Machine-learning estimates for materials that may not exist (not first-principles results)

We ran an ML model of a dielectric-dependent hybrid+SOC on the KTaₓNb₁₋ₓO₃ (x = 0.25)/potassium tantalate interface on SrTiO₃(001) (remark: this method failed a lab check) and found that its conduction band offset ΔE_c (positive if lower in the first layer) is 0.60 eV.
We ran ML-DFT-r2SCAN on B₁₂CuMn₃Si₄Y₄ [P3m1, no. 156] and found that its K_0 is 148 GPa.
We ran ML-DFT-PBEsol on a (112̄3)-oriented NNb surface [P6̄m2, no. 187] and found that its surface energy per unit area is 3.24 J/m².
When silicon(110) with a MgAu overlayer, with Ti segregated at the interface is calculated with ML-DFT-r2SCAN, the γ_int is 0.67 J/m².
When O₆SnTeZn [P4₂nm, no. 102] is calculated with ML-DFT-HSE06, the predicted E_g is 2.65 eV.
When Ag₃Ga₅La₂ [P4mm, no. 99] is calculated with ML-DFT-r2SCAN, the bulk resistivity at room temperature is 28.8 μΩ cm.
When silicon(111) with a PtGa₂ overlayer, with Er segregated at the interface is calculated with ML-DFT-r2SCAN, the γ_int is 0.05 J/m².
When a lanthanum oxysulfide (0001)/zinc selenide (111)B junction, fit 2 is calculated with ML-r²SCAN+rVV10 (remark: this method failed a lab check), the interfacial work of separation is 0.92 J/m².
We ran ML-DFT-r2SCAN on S₁₅SeSrZn₁₅ [Pmc2₁, no. 26] and found that its predicted E_g is 2.50 eV.
When BrCs₅Se₅ [Pmn2₁, no. 31] is calculated with ML-DFT-r2SCAN, the effective mass of a hole (m*_h) is 6.6 m₀.
When R-3c LaAlO3(10-14) on I-42d MgGeP2(100) is calculated with ML-r²SCAN+rVV10 with HSE06 band edges, the valence band offset ΔE_v (positive if lower in the substrate) is -3.18 eV.
We ran ML-r²SCAN+rVV10 on a neutral Te monovacancy (V_{Te}) in Nb₅Sb₂Te₂ [C2/m, no. 12] (Te-rich chemical potentials) and found that its formation enthalpy is 3.17 eV.